Neither calculated nor measured, every value below is a machine-learned model's estimate of what the named method would find. Some random noise has been added.

For a system consisting of Te incorporated on the O sublattice complexed with Na incorporated on the Ti sublattice in rutile (titanium(IV) oxide), the ML-predicted HSE06 pair binding energy for neutral defects (energy cost of separating the pair) is 4.0 eV.
The ML-predicted HSE06 binding energy (positive if they attract) (between neutral defects) for silicon-site iron complexed with palladium at an interstitial site in β-silicon nitride is 4.6 eV.
At the ML-predicted HSE06 level, the association energy (energy released on pairing) for neutral pair from neutral constituents for Hf on Ti's site next to interstitial F in anatase TiO2 (I41/amd) is about 1.30 eV.
The short answer is that the ML-predicted HSE06 neutral-pair binding energy (positive when the pair is more stable than its separate neutral parts) for the nearest-neighbour pair of Cu at a site normally held by Mo and one Cl atom in place of a host Se atom in ML molybdenum diselenide is 2.37 eV.
[ML-predicted HSE06] The pairing energy (energy released on pairing) for neutral defects for As_C-Au_i in zinc-blende silicon carbide is 1.3 eV.
[ML-predicted HSE06] The binding energy for ML tungsten diselenide with an extra Al atom on the monolayer sitting right next to C at a site normally held by Se (remark: all defects neutral) is 2.72 eV.
The defect-pair binding energy (all species neutral, positive for attraction) that ML-predicted HSE06 assigns to a defect pair in ML molybdenum ditelluride with vanadium occupying one Te site next to one Sn atom in place of a host Te atom is 1.06 eV.
With exchange and correlation described by ML-predicted HSE06, the binding energy of the complex (neutral pair from neutral constituents, positive means attraction) for interstitial hydrogen paired with titanium substituting for silicon in hafnon (HfSiO4) is about 1.0 eV.
In the ML-predicted HSE06 description of interstitial Pd next to interstitial Zr in ZnTe (F-43m), the binding energy Eb for neutral defects (isolated defects minus complex) is 1.3 eV.
Density functional theory with ML-predicted HSE06 puts the binding energy Eb (isolated defects minus complex) for neutral defects for interstitial Co next to interstitial Ni in CaF2 (Fm-3m) at 0.56 eV.
Checked the ML-predicted HSE06 binding energy E_b (neutral pair from neutral constituents, energy cost of separating the pair) for Sb on As's site next to interstitial Mo in zinc-blende AlAs (F-43m) and got 0.3 eV.
For a system consisting of a single Cu adatom and As at a site normally held by W on neighbouring sites in ML tungsten disulfide, the ML-predicted HSE06 pairing energy (isolated neutral defects minus neutral pair, positive if bound) is 2.8 eV.
